Estimates, from a fitted model

For each compound: ML-estimated static dielectric constant; ML-estimated bulk modulus [GPa]; ML-estimated thermal conductivity k [W/(m K)]; ML-estimated Debye temperature [K]
DyHoO3 is 19, 160, 2.66, 400
Cs3N is 11, 10, 0.77, 86
Ba2YbNd0.018Ta0.98Sb0.02O6.04 is 31, 140, 3.18, 380
Ca3Zn3MoP2O14 is 16, 90, 1.51, 410
CsSbO3 is 9, 48, 2.54, 260
SrO3H4 is 9, 38, 2.81, 390
SrICl is 9, 31, 0.84, 180
RbP3O8 is 5.8, 30, 2.19, 350
SrHf0.57Ti0.43O3 is 56, 160, 4.39, 480
Bi0.6B0.4NbCu0.007V0.006O4.022 is 49, 110, 1.44, 370
MgLu2ZnO5 is 14, 150, 3.54, 420
In2B(VO4)3 is 9, 69, 3.95, 400
CuNaS2 is 12, 35, 1.55, 280
Sr4SiAs4 is 14, 45, 1.31, 260
KCaPH2O5 is 7.4, 47, 1.33, 420
P2PtC2 is 10, 75, 15.1, 320
V0.12P1.88O5 is 5.7, 35, 4.43, 460
LaZrNbO6 is 33, 130, 2.42, 430
tetragonal PbTi0.36Sn0.64O3 (No. 99) is 610, 110, 2.30, 310
monoclinic CdZrTa2O8 (No. 13) is 23, 170, 2.66, 410
Sr2EuNbFe6O15 is 27, 140, 2.82, 450
CrCu3Ni3F15 is 5.5, 80, 2.91, 400
tellurium tetrabromide (TeBr4) is 9, 10, 0.54, 110
YNb7O19 is 60, 180, 1.92, 450
Ag2MnGaO6 is 13, 72, 1.70, 270
Al2CuSe4 is 9, 50, 2.37, 250
HgBiS3 is 43, 37, 0.65, 170
monoclinic Na6YRh3O9 (No. 14) is 11, 110, 3.28, 460
HfCdO3 is 19, 170, 5.3, 390
Sr2Tl3AsO5 is 14, 38, 0.92, 190
iron dihydride (FeH2) is 16, 120, 21.1, 640
ZnIn2FeTeS4 is 13, 47, 1.53, 240